Estimated by a model fitted to DFT

With estimated DFT (r2SCAN), we obtain for interstitial Au (Au_i) diffusion in hexagonal La2O3 (triply positive) a migration barrier of 1.42 eV.

With ML-predicted hybrid DFT (HSE06), we obtain for interstitial As (As_i) diffusion in bixbyite Y2O3 (singly positive) a migration barrier of 1.09 eV.

Calculations on C substituting for Al paired with Zn substituting for Al in theta-Al2O3 with surrogate hybrid DFT (HSE06) yield a binding energy Eb (energy cost of separating the pair) for C_Al (q = +1) + Zn_Al (q = -1) -> (C_Al–Zn_Al) (q = 0) of 0.81 eV.

Calculations on O on Si's site next to interstitial Cu in 4H-SiC in P63mc with ML-predicted hybrid DFT (HSE06) yield a binding energy Eb (energy cost of separating the pair) for O_Si (q = +1) + Cu_i (q = +1) -> (O_Si–Cu_i) (q = +2) of 0.51 eV.

Calculations on N substituting for O paired with Zn substituting for Be in bromellite (BeO) with ML-hybrid DFT (HSE06) yield a binding energy Eb (energy cost of separating the pair) for N_O (q = +1) + Zn_Be (q = +1) -> (N_O–Zn_Be) (q = +2) of 0.17 eV.

With surrogate hybrid DFT (HSE06), we obtain for W on Hf's site next to interstitial Cr in monoclinic HfO2 in P21/c (remark: shallow levels aren't counted) a (1+/2+) CTL above the VBM of 3.18 eV.

Calculations on In on Si's site next to interstitial K in β-Si3N4 in P63/m with surrogate hybrid DFT (HSE06) yield a binding energy Eb (energy cost of separating the pair) for In_Si (q = 0) + K_i (q = +1) -> (In_Si–K_i) (q = +1) of 0.34 eV.

Calculations on Cr migration by the vacancy mechanism in Si in Fd-3m (diamond-cubic, on Si's site, paired with a vacancy of Si, charge +1) with ML-predicted hybrid DFT (HSE06) yield a migration barrier of 1.54 eV.

Calculations on Ge substituting for Zr paired with In substituting for Zr in monoclinic ZrO2 in P21/c, #14 with estimated hybrid DFT (HSE06) yield a binding energy Eb (energy cost of separating the pair) for Ge_Zr (q = 0) + In_Zr (q = 0) -> (Ge_Zr–In_Zr) (q = 0) of 0.47 eV.

With ML-estimated hybrid DFT (HSE06), we obtain for Sn substituting for Ga paired with the Co interstitial in beta-Ga2O3 a binding energy Eb (energy cost of separating the pair) for EF at the CBM of -0.43 eV.

With surrogate hybrid DFT (HSE06), we obtain for C substituting for P paired with the C interstitial in ZB InP a binding energy Eb (energy cost of separating the pair) for neutral defects of 2.28 eV.

With ML-predicted hybrid DFT (HSE06), we obtain for P substituting for O paired with the H interstitial in quartz (SiO2) in P3221, #154 a binding energy Eb (energy cost of separating the pair) for neutral defects of 4.7 eV.

With estimated hybrid DFT (HSE06), we obtain for Be on Ti's site next to C on O's site in rutile TiO2 in P42/mnm a binding energy Eb (energy cost of separating the pair) for Be_Ti (q = -2) + C_O (q = +4) -> (Be_Ti–C_O) (q = +2) of 1.88 eV.

With ML-hybrid DFT (HSE06), we obtain for the H interstitial paired with the H interstitial in bixbyite In2O3 a binding energy Eb (energy cost of separating the pair) for neutral defects of -0.28 eV.

Calculations on As migration by the interstitial mechanism in GeO2 in P42/mnm (rutile, charge +1) with ML-predicted DFT (r2SCAN) yield a migration barrier of 0.99 eV.

With ML-predicted hybrid DFT (HSE06), we obtain for Hf substituting for Ga paired with Mn substituting for Ga in zincblende GaAs in F-43m, #216 (remark: shallow levels aren't counted) a (0/1+) CTL above the VBM of 0.13 eV.